Approximate values from a learned model for known or invented materials (not first-principles results):

When Zr$_3$ScAl$_8$ (space group R3m) is calculated with ML-r2SCAN, the resistivity times mean free path along best axis is 28.5 ×10⁻¹⁶ Ω m².